amorphous As66Zr34 oxide by ML-r²SCAN+rVV10 (remark: a learned potential made the glass) → modulus of elasticity in tension 62 GPa
a-Ni80P18H2 (at.%) by ML-r2SCAN (remark: a learned potential made the glass; the modulus is about 15% above a fully relaxed glass's) → modulus of elasticity in tension 118 GPa
a-Ga13Ge31Si17Te39 (at.%) by ML-r²SCAN+rVV10 (remark: a learned potential made the glass) → modulus of elasticity in tension 42.3 GPa
a-Co47P44Te9 (at.%) by ML-r2SCAN (remark: a learned potential made the glass; the modulus is about 15% above a fully relaxed glass's) → modulus of elasticity in tension 111 GPa